Note: every value here is a machine-learned estimate of the named method's result; none was calculated or measured. Some random noise has been added.

ML-r2SCAN puts the minimum segregation energy (interface minus semiconductor interior, at the most favourable site) for one Ni atom in an interstitial position placed at the amorphous HfSiO4-on-Si(001) interface (remark: an idealized interface; a learned potential made the glass) at about -0.22 eV.
In the ML-r2SCAN description of H at an interstitial site located at the Si(110)/Zr5Ge3 boundary (remark: an idealized interface), the best-site segregation energy (interface minus semiconductor interior) is about -1.8 eV.
The ML-r2SCAN prediction for the best-site segregation energy (interface minus semiconductor interior) of Mg at a site normally held by Si in the interfacial region of LaSn3/Si(110) (remark: an idealized interface) is -3.4 eV.
Evaluating the bulk-to-interface transfer energy (dopant energy at the best interface site minus that in the semiconductor) for an interstitial Pt atom at the Si(110) face beneath a layer of HfGe (remark: an idealized interface) with ML-r2SCAN gives -3.1 eV.
Note that the ML-r2SCAN dopant segregation energy (best interface site relative to the semiconductor interior, negative if the interface is preferred) for the ZrSi2 (C49)/Ge(110) interface with Be on a host lattice site (remark: an idealized interface) is about -0.6 eV.
Modelling Al on a host lattice site at the Si(111) face beneath a layer of Zr (remark: an idealized interface) with ML-r2SCAN, one finds that the segregation energy (negative when the best interface site is more stable than a site inside the semiconductor) is -1.3 eV.
ML-r2SCAN predicts the segregation energy (final minus initial energy as the dopant leaves the semiconductor interior for the best interface site) for B on a host lattice site at the interface between Ga and Si(110) (remark: an idealized interface) to be about -0.6 eV.
The ML-r2SCAN number for the interface segregation energy (referenced to the dopant inside the semiconductor, negative if the best interface site attracts it) of the C_Si substitutional defect in the interfacial region of Zr2Si/Si(111) (remark: an idealized interface) is -0.92 eV.
Note that the ML-r2SCAN interface segregation energy (lowest-energy interface site minus semiconductor bulk site) for Sn at a site normally held by Si at the boundary between Si(001) and a film of Cu3Se2 (remark: an idealized interface) is -0.55 eV.
Applied to Zn at an interstitial site at an interface site in the Li/Si(001) stack (remark: an idealized interface), ML-r2SCAN gives the energy of segregation (dopant at the optimal interface site minus dopant in the semiconductor) as -2.2 eV.
In this work, the best-site segregation energy (interface minus semiconductor interior) for interstitial Mo sitting between the Cr3Ga (relaxed from COD 1524415) film and the Si(001) surface (remark: an idealized interface) at the ML-r2SCAN level is -2.33 eV.
